# Learned estimates of DFT results for real and hypothetical materials

We ran ML-BEEF-vdW, on RPBE's structures on triclinic BaFe2GeSe6(0 0 1) [P-1, no. 2] and found that its ΔE_CO* (BEEF-vdW) is -0.3 eV. We ran ML-RPBE on the (110) surface of Y6Al3SnRu8 [C2/c] and found that its N adsorption energy (RPBE) is -1.2 eV. We ran ML-BEEF-vdW, on RPBE's structures on tetragonal AuAg2Ga2(1 1 2) [I4/mmm, no. 139] and found that its ΔE_OOH* (BEEF-vdW) is 3.4 eV. When rhombohedral SiSnTe(0001) [R-3m, no. 166] is calculated with an ML model of the study of adsorption in HSE06+D4 (starting from r2SCAN+rVV10's structures), the energy change on oxygen adsorption using the HSE06 hybrid functional with Grimme's D4 dispersion is 1.9 eV.